Q: What does ML-r2SCAN+rVV10 give for Cd/Mg site exchange in Ba2Cd2MgTe5 [I-4m2, No. 119] (charge: 0)?
A: The energy required to interchange two atoms on nearby lattice sites is -0.09 eV.

Task: estimate the ML-r2SCAN with hybrid band edges result for the a-Hf0.7B0.3O1.85/4H-SiC heterojunction (remark: a learned potential made the glass; this method failed a lab check).
Answer: CBO (Hf0.7B0.3O1.85 relative to 4H-SiC) 1.25 eV

Task: estimate the ML-r2SCAN+rVV10 result for monoclinic NdSe2(100) with an orthorhombic SrHfO3(001) overlayer (remark: this method failed a lab check).
Answer: work of separation per unit area 1.25 J/m²

Task: estimate the ML-DFT (r2SCAN) result for an ordered Zr0.75Ti0.25Al2(11-20) slab [R3m, No. 160].
Answer: surface energy γ 1.74 J/m²

Task: estimate the ML-r2SCAN+rVV10 result for bilayer SrSO3 (remark: this method failed a lab check).
Answer: separation energy per unit area 0.317 J/m²

Task: estimate the ML-DFT (r2SCAN) result for a CaGa4In12(30-31) slab [P-6m2, No. 187].
Answer: surface energy γ 0.43 J/m²

Task: estimate the ML-DFT (r2SCAN) result for silver(I) oxide [Imma, No. 74].
Answer: heat of formation -0.12 eV/atom

Q: What does ML-hybrid DFT (HSE06) give for Nd4Si2O7Te2S [I41/amd, No. 141] (remark: 4f levels left out)?
A: The estimated energy band gap is 2.81 eV.

Q: What does an ML model of a learned potential give for amorphous Sb61Mg39 oxynitride with 20% N?
A: The mass density (ρ) is 4.57 g/cm3.

Task: estimate the ML-r2SCAN+rVV10 result for bilayer TaAs2 (remark: this method failed a lab check).
Answer: separation energy per unit area 0.429 J/m²

Q: What does ML-DFT (r2SCAN) give for Sc8Ge3 [P-1, No. 2]?
A: The estimated energy band gap is 0.00 eV.

Task: estimate the ML-r2SCAN+rVV10 result for hexagonal MgTe(11-20) with a cubic GeTe(100) overlayer (remark: this method failed a lab check).
Answer: work of separation per unit area 0.39 J/m²

Q: What does ML-r2SCAN and HSE06 give for Ca2Pu2GaBiO11 [P21, No. 4]?
A: The total (electronic + ionic) dielectric constant is 20.0.

Q: What does ML-DFT (r2SCAN) give for Mg2Cr3PRu6Rh7 [Amm2, No. 38]?
A: The plasma energy is 3.21 eV.

Task: estimate the ML-r2SCAN+rVV10 result for an In14NbTe14(001) slab [P-1, No. 2].
Answer: surface energy γ 0.35 J/m²

Task: estimate the ML-DFT (PBEsol) result for a Hf3Sb2(201) slab [P4/mbm, No. 127].
Answer: vacuum work function 4.07 eV

Task: estimate the ML-r2SCAN+U and HSE06 result for Mn5FeO12 [C2/m, No. 12].
Answer: total (electronic + ionic) dielectric constant 14.5

Q: What does ML-HSE06 with spin-orbit coupling where it matters, averaged at 300 K, over all directions give for Li2CuBr4 [C2/m, No. 12] (carriers: holes)?
A: The avg. mh* at the HSE06 level is 1.74 m₀.

Q: What does ML-r2SCAN+rVV10 give for Na8Te3H16SeO24 [P-1]?
A: The me* is 0.67 m₀.

Q: What does ML-r2SCAN+rVV10 give for a-Ge18Se61S21 (at.%) (remark: a learned potential made the glass)?
A: The mass density (ρ) is 3.73 g/cm3.

Q: What does ML-DFT (r2SCAN) give for Li4HNBr2 [Immm, No. 71]?
A: The hole eff. mass is 4.5 m₀.

Task: estimate the ML-DFT (r2SCAN) result for NbSr on an a-ZrO2 substrate, with 7 O/nm² at the interface (remark: a learned potential made the glass; this method failed a lab check).
Answer: eWF 3.48 eV

Q: What does ML-BEEF-vdW, on RPBE's structures give for a FeRh4Ga3(100) slab [P4/mmm, No. 123]?
A: The BEEF-vdW hydrogen adsorption energy E_ads is -0.44 eV.

Task: estimate the ML-hybrid DFT (HSE06) result for K3Rb2Ba2Sb2As [P63/mmc].
Answer: estimated energy band gap 1.13 eV